Pa-3 PdSb2(110) on P212121 BaSiO3(001) by ML-r2SCAN+rVV10 with HSE06 band edges (remark: this method failed a lab check) → n-type Schottky barrier 2.95 eV
scandium copper germanide ScCuGe (space group #216), native Sc interstitial by ML-r2SCAN with HSE06 band edges (remark: further charges may be stable) → transition level ε(0/+) measured from the VBM 0.22 eV
amorphous Si51Hf29Zr20 oxide by ML-r2SCAN with HSE06's shift (remark: a learned potential made the glass; this method failed a lab check) → estimated Eg (Tauc) 5.73 eV
cubic ScPt(110)/cubic BaTe(100) junction by ML-r2SCAN+rVV10 (remark: this method failed a lab check) → work of separation (WoS) 0.89 J/m²
intermetallic Mg4Zn5 (space group #139) by ML-r²SCAN → plasma frequency ωp 7.51 eV
Ce6Si4S17 (space group P-1) by ML-HSE06 → estimated band gap Eg 3.20 eV
W(Cl) alloy at 750 K by ML-r²SCAN → grain-boundary segregation free energy ΔG_seg -2.79 eV
Pb0.5Sr0.5SnO3/SrZrO3 heterojunction on PbZr0.75Ti0.25O3(001) by an ML model of a dielectric-dependent hybrid + spin-orbit coupling (remark: this method failed a lab check) → conduction band step from the first layer to the second layer 1.74 eV
Hf2TiPd3 (space group Cmmm) by ML-r²SCAN → estimated band gap Eg 0.00 eV
strontium iridium hafnium sulfide SrIrHfS3 (space group #11) by ML-r²SCAN → shear modulus 33.1 GPa
Cu4SiBi2O8 (space group #112) by ML-r²SCAN (remark: without LO-TO splitting) → highest Γ-point phonon frequency 879 cm-1
tantalum selenide Ta2Se3 (space group #182) by ML-r²SCAN → shear modulus 65 GPa
bilayer of TiSnTe by ML-r2SCAN+rVV10 (remark: this method failed a lab check) → reversible work of separation per unit interface area 0.442 J/m²
CuPdIrSn (space group F-43m) by ML-r²SCAN → estimated band gap Eg 0.00 eV
intermetallic Nb2Zn (space group #129) by ML-r²SCAN → plasma frequency ωp 5.11 eV
Nb3Sb in contact with AlP(001) by ML-r2SCAN with HSE06 band edges (remark: this method failed a lab check) → n-type Schottky barrier 0.60 eV